Machine-learning estimates, not calculations

monoclinic ZrO2 (P21/c), one Y atom in place of a host Zr atom adjacent to the Se_O substitutional defect by ML-HSE06 (remark: shallow levels aren't counted) => transition level above valence band (+5/+3) 0.45 eV
monoclinic HfO2 (P21/c), single P atom replacing O paired with substitutional Nb on the Hf site at nearest-neighbour distance by surrogate HSE06 (remark: shallow levels aren't counted) => 0/-1 charge-state transition energy above the VBM 4.18 eV
anatase TiO2, substitutional F on the O sublattice paired with substitutional Sc on the Ti sublattice by ML-predicted HSE06 (remark: shallow levels aren't counted) => +1/0 level, VBM-referenced 0.74 eV
ZrSiO4, Ga interstitial, q = +1, zircon-type by ML-estimated r2SCAN => migration enthalpy 0.23 eV
cubic BN, substitutional Fe on the B sublattice beside substitutional F on the N sublattice by ML-estimated HSE06 => complex binding energy, F_N(0) + Fe_B(-1) → F_N–Fe_B(-1) 2.63 eV
HfSiO4 (I41/amd), In_Si substitution paired with selenium at an oxygen site by estimated HSE06 (remark: shallow levels aren't counted) => energy of the 0/-1 transition above the valence band top 2.4 eV
Sc2O3 (Ia-3), Cl_i, q = +3, bixbyite by ML-estimated HSE06 => hopping barrier for long-range diffusion 2.1 eV
4H-SiC (P63mc), Si_C substitutional defect as a nearest neighbour of a single Se atom replacing C by ML-predicted HSE06 => binding energy for E_F pinned at the conduction band's bottom -0.02 eV
cubic diamond (C), nearest-neighbor pair of Sn on the C site and a Cl_C substitution by ML-predicted HSE06 (remark: shallow levels aren't counted) => +1/0 thermodynamic level (from VBM) 2.98 eV
wurtzite AlN, Sn-on-Al substitution in the first coordination shell of Ta on the Al sublattice by ML-HSE06 => charge-conserving binding energy for Sn_Al(-1) + Ta_Al(-1) → Sn_Al–Ta_Al(-2) 1.08 eV
α-Al2O3, 1NN complex of the Hf_Al substitutional defect with Ca on the Al sublattice by ML-estimated HSE06 => neutral binding energy 6.5 eV
rutile SnO2, C on the O sublattice immediately neighbouring a single As atom replacing O by ML-estimated HSE06 => binding energy (positive if they attract) (As_O(+1) + C_O(+4) → As_O–C_O(+5)) 2.19 eV
InGaZnO4 (P2/m), Mg_In substitution beside Al on the Ga site, an ordered alloy by surrogate HSE06 (remark: shallow levels aren't counted) => (+1/0) level measured from the valence band maximum 0.12 eV
CdTe (F-43m), interstitial S atoms carrying total charge 0, zinc-blende by ML-HSE06 => hopping barrier for long-range diffusion 0.65 eV
zinc-blende ZnSe (F-43m), nearest-neighbor pair of substitutional Fe on the Zn sublattice and Ca on the Zn site by ML-HSE06 => E_B (neutral) 0.11 eV
TiN (Fm-3m), Co(N) diffusing via V(N), rock-salt by ML-predicted r2SCAN => long-range migration barrier 3.43 eV
β-Si3N4, 1NN complex of a single Li interstitial with a single Ta atom replacing Si by ML-HSE06 => neutral complex dissociation energy 2.11 eV
β-Ga2O3, nearest-neighbour configuration of Ge occupying one Ga site and F at an interstitial site by estimated HSE06 (remark: shallow levels aren't counted) => position of the +2/+1 level above the VBM 0.21 eV
BeO, +2 state of mobile interstitial W, wurtzite by ML-estimated r2SCAN => diffusion barrier 2.26 eV
c-Si, nearest-neighbour configuration of an extra Cr atom between lattice sites and O at a site normally held by Si by ML-HSE06 => binding energy (positive if they attract) (O_Si(-1) + Cr_i(+1) → O_Si–Cr_i(0)) 2.12 eV
bulk 2H-MoS2, Hf substituting for Mo paired with Sc at a site normally held by Mo at nearest-neighbour distance by surrogate HSE06 => reaction energy gain for Hf_Mo(0) + Sc_Mo(-1) → Hf_Mo–Sc_Mo(-1) 0.22 eV
B3 AlAs, niobium in place of one aluminum atom next to an O_As substitution by estimated HSE06 => equilibrium binding energy at the conduction band's bottom 1.05 eV
zinc-blende GaAs, C_As-Na_Ga complex by surrogate HSE06 (remark: shallow levels aren't counted) => 0/-1 level, VBM-referenced 0.11 eV
Y3Al5O12 (Ia-3d), Ga interstitial in charge state +3, garnet by estimated r2SCAN => activation energy for migration 0.87 eV